Neural-network predictions for known or invented materials (not calculations)

Within ML-r²SCAN, cubic Pd9V2Zr in No. 201 is found to have a plasma frequency of 2.50 eV. orthorhombic CuHfMnSe4 in No. 74 was studied in ML-r²SCAN, where its plasma frequency equals 1.77 eV. Within ML-r²SCAN, orthorhombic Pd2Pt3Y3 in No. 63 is found to have a plasma frequency of 3.12 eV. trigonal GaGe7La8Mn3 in No. 143 was studied in ML-r²SCAN, where its plasma energy in r2SCAN equals 1.03 eV. Within ML-r²SCAN, trigonal AlMoP in No. 153 is found to have a plasma energy in r2SCAN of 1.42 eV. cubic CuIn12La27Pd3 in No. 221 was studied in ML-r²SCAN, where its plasma frequency equals 1.66 eV. Within ML-r²SCAN, La5Si5Ag2Pt3 in Cmcm is found to have a plasma frequency of 2.23 eV. Within ML-r²SCAN, tetragonal P2SbZr5 in No. 140 is found to have a plasma frequency of 2.46 eV. tetragonal PPt5Y in No. 123 was studied in ML-r²SCAN, where its plasma frequency equals 3.36 eV. Within ML-r²SCAN, Ca2MgIn in Fm-3m is found to have a plasma frequency of 4.63 eV. Within ML-r²SCAN, rhombohedral Co3MnTa2 in No. 166 is found to have a plasma frequency of 2.97 eV. orthorhombic Nb3Zr in No. 71 was studied in ML-r²SCAN, where its plasma frequency equals 6.16 eV. Within ML-r²SCAN, orthorhombic Ag8Al4Ga in No. 38 is found to have a plasma frequency of 5.60 eV. IrGa2 in Fddd was studied in ML-r²SCAN, where its plasma frequency equals 4.65 eV. orthorhombic Dy4IrNi3 in No. 25 was studied in ML-r²SCAN, where its plasma frequency equals 3.68 eV. triclinic Ni2Tm2Zr in No. 2 was studied in ML-r²SCAN, from the Fermi surface, where its mean plasma frequency equals 2.37 eV.